Estimates, from a fitted model

For each compound: ML-estimated Debye temperature [K]; ML-estimated average volume per atom [Å³]; ML-estimated shear modulus [GPa]
Mo3.79Pt0.21 409, 15.5, 110
Hf3Te7 170, 30, 20
Al18Sb3Mo2 375, 18.0, 51
BaSiS3 238, 26, 15
Ti0.4Ni2Sn2.6 303, 17.4, 54
PrOSi (I41md) 384, 18.8, 54
SmNd12Sb3Te6 192, 30, 29
Ru2ZrB2 453, 12.3, 110
Re0.35W0.65B2 (P6_3/mmc) 638, 9.0, 240
Nb2TiSb 301, 18.3, 59
ZnSbS 254, 23, 25
RhSrSi3 360, 18.1, 48
PtMgYb 200, 21, 29
Ga2Cs2Te5 128, 39, 9
In2Ca3Sb4 211, 30, 22
MnH4Br2O2 236, 14.6, 11
Cu2ZrP2 371, 15.4, 63
BaK2Te4S4B4 166, 28, 9
PbCu3Al2Cl2O8 320, 14.6, 28
Tb0.9Y0.1RhIn5 250, 23, 42
Pt7Sn4Lu3 225, 19.2, 49
Co2BaGe9 318, 18.6, 46
AlZr2As 396, 19.5, 71
ErP2Ru2 367, 15.2, 100
AgGaLi4Se4 251, 21, 17
Mo4Ni3O12 420, 10.8, 55
Ni4Sb8.3Sn3.7 239, 23, 40
NbZrSb 296, 21, 58
PdFeCa 265, 18.7, 32
MgNi3Os0.93B0.07 368, 12.6, 80
Ni4GaYb 323, 13.5, 56
Ir6Hg2Ba5 155, 25, 27